ML-r²SCAN gives the (001) surface of SiGeH2NCl in P4/nmm (from the bulk band edges) an electron affinity of 3.40 eV.
ML-r²SCAN predicts that the (112) surface plane of monoclinic AuTaO3 in C2/m, #12 (from the bulk band edges) has an electron affinity of 4.37 eV.
ML-r2SCAN+rVV10 predicts that the (111) surface plane of tetragonal Rb2PdCl4 in P4/mmm, #123 (from the bulk band edges) has an electron affinity of 4.41 eV.
ML-HSE gives the (001) surface plane of tetragonal AlGeTaO6 in P4_2nm, #102 (from the bulk band edges) an electron affinity of 3.22 eV.
ML-HSE gives the (001) surface of La3BiO3 in C2/m (from the bulk band edges) an electron affinity of 1.26 eV.
ML-HSE predicts that the (311) surface plane of monoclinic BaV(AsO4)2 in C2/m, #12 (from the bulk band edges) has an electron affinity of 4.83 eV.
ML-r²SCAN predicts that the (10-10) surface plane of hexagonal AgMoO2 in P6_3/mmc, #194 (from the bulk band edges) has an electron affinity of 3.74 eV.
ML-r²SCAN predicts that the (110) surface of SrCdSi2O6 in Pmn21 (from the bulk band edges) has an electron affinity of 2.60 eV.
ML-HSE gives the (110) surface of ScSi2P6 in Cmc21 (from the bulk band edges) an electron affinity of 4.22 eV.
ML-HSE predicts that the (010) surface plane of monoclinic Sr2SbNiO6 in P2_1/c, #14 (from the bulk band edges) has an electron affinity of 5.42 eV.
ML-r2SCAN+rVV10 gives the (010) surface plane of monoclinic Sr6Te3SeS2 in C2/m, #12 (from the bulk band edges) an electron affinity of 2.44 eV.
ML-r2SCAN+rVV10 gives the (011) surface plane of orthorhombic K3ClF2 in Immm, #71 (from the bulk band edges) an electron affinity of 0.10 eV.
ML-r²SCAN predicts that the (101) surface plane of monoclinic Ag6Ge2O7 in P2_1, #4 (from the bulk band edges) has an electron affinity of 5.41 eV.
ML-HSE predicts that the (-131) surface plane of triclinic Al15Sn7Te8 in P1, #1 (from the bulk band edges) has an electron affinity of 3.74 eV.
ML-r2SCAN+rVV10 gives the (100) surface of C4H10Cl2N6O4Zn in P21/c (from the bulk band edges) an electron affinity of 2.00 eV.
ML-HSE predicts that the (20-1) surface plane of monoclinic Y5O2NS4 in C2/m, #12 (from the bulk band edges) has an electron affinity of 3.27 eV.